# Estimates from a network trained on simulations for real and hypothetical materials (not calculations)

ML-r²SCAN+rVV10 with HSE06 band edges gives a missing antimony atom (v$_{Sb}$) in Ga$_{2}$InSb$_{3}$ [I$\bar{4}$m2] (remark: further charges may be stable) a transition level ε(-1/0) measured from the VBM of 0.2 eV.
ML-PBEsol + spin-orbit coupling gives NaSrNiN2 [Pnma] an electron-phonon resistivity at 300 K of 58 μΩ-cm.
ML-r2SCAN predicts that paired B-on-O and O-on-B antisites in Hf$_{6}$OB [R3m] (charge: 0) has a site-exchange energy for two neighboring atoms of 0.5 eV.
ML-r²SCAN+rVV10 gives a (103) slab of Fe$_{2}$(CN$_{2}$)$_{3}$ [Pnma] a VBM depth below vacuum of 5.7 eV.
ML-r²SCAN+rVV10 gives a (011) slab of Mg$_{6}$InBi$_{5}$ [P$\bar{1}$] a work function φ of 4.1 eV.
ML-r²SCAN+rVV10 gives C$_{6}$H$_{7}$Cl$_{2}$N [P$\bar{1}$] a hole mass of 6 m0.
ML-HSE06 gives K$_{2}$ZnPd$_{3}$Sb$_{2}$ [P$\bar{3}$m1] an estimated band gap of 0.0 eV.
ML-r²SCAN+rVV10 with HSE06 band edges predicts that the MgWO$_{4}$($\bar{1}$11)/Ir(111) interface has an E$_{c}$ − E$_{F}$ at the interface of 1.3 eV.
ML-r²SCAN+rVV10 predicts that AlIrBr6 [C2] has a hole mass of 2.0 m0.
ML-r2SCAN gives a (100) slab of YPdCu$_{4}$ [F$\bar{4}$3m] a work function φ of 4.2 eV.
ML-r²SCAN+U predicts that PaNbVO6 [P-31c] has an effective mass of electrons of 6 m0.
ML-HSE06 + spin-orbit coupling predicts that a Zn$_{0.875}$Mg$_{0.125}$Se/Si$_{0.875}$Ge$_{0.125}$ heterostructure on Ge(110) (remark: this method failed a lab check) has a ΔE$_{c}$ (Si$_{0.875}$Ge$_{0.125}$ relative to Zn$_{0.875}$Mg$_{0.125}$Se) of -0.3 eV.
ML-HSE06 predicts that MgAl$_{2}$TeSe$_{3}$ [Cm] has an estimated band gap of 2.3 eV.
ML-r2SCAN predicts that the (10-12) surface of Zr2SnN [P63/mmc] has a work function φ of 3.5 eV.
ML-r2SCAN predicts that the (112) surface of BaMgZnP2 [Pnma] has a VBM depth below vacuum of 3.8 eV.
ML-r²SCAN+U and HSE06 gives Ca$_{2}$Fe$_{3}$Si$_{4}$Bi$_{12}$O$_{32}$ [P$\bar{1}$] a static dielectric constant κ of 34.
ML-BEEF-vdW, on RPBE's structures predicts that the (110) surface of V5AuS [F-43m] has a H adsorption energy (BEEF-vdW) of -0.9 eV.
ML-r²SCAN+rVV10 with HSE06 band edges predicts that a hexagonal BaAg$_{5}$(11$\bar{2}$1) contact to tetragonal MgGeP$_{2}$(001) (remark: this method failed a lab check) has an E$_{c}$ − E$_{F}$ at the interface of 1.1 eV.
ML-r2SCAN gives Pd$_{4}$In [I4/m] a modulus of elasticity in shear of 45 GPa.
ML-HSE06 gives substitutional nickel on the vanadium site (Ni$_{V}$) in Ca$_{2}$BiVO$_{6}$ [Cmc2$_{1}$] (remark: further charges may be stable) a transition level ε(0/+1) measured from the VBM of 0.4 eV.
ML-HSE06 + spin-orbit coupling gives a GaAs$_{0.875}$Sb$_{0.125}$/Al$_{0.125}$Ga$_{0.875}$As$_{0.9375}$Sb$_{0.0625}$ heterostructure on In$_{0.625}$Al$_{0.0625}$Ga$_{0.3125}$As$_{0.625}$P$_{0.375}$(001) (remark: this method failed a lab check) a ΔE$_{c}$ (Al$_{0.125}$Ga$_{0.875}$As$_{0.9375}$Sb$_{0.0625}$ relative to GaAs$_{0.875}$Sb$_{0.125}$) of 0.1 eV.
ML-r²SCAN+rVV10 with HSE06 band edges gives substitutional zirconium on the yttrium site (Zr$_{Y}$) in BaYAgSe$_{3}$ [Cmcm] (in the growth regime where the defect forms most readily) (remark: further charges may be stable) a formation energy ΔE$_{f}$ with the Fermi level at the center of the bandgap of 0.6 eV.
an ML model of a learned potential predicts that amorphous Al$_{30.3}$Si$_{5.4}$Ti$_{2.7}$O$_{61.6}$ has a dens. of 2.9 g/cc.
ML-r2SCAN predicts that the (01-12) surface of Y2Fe14Rh3 [R-3m] has a surface energy per unit area of 2.1 J/m2.